Estimates from a network trained on simulations for real and hypothetical materials

CuInO(TaO4) (Pnma)
functional: ML-r2SCAN
hole effective mass mh*: 11.3 mₑ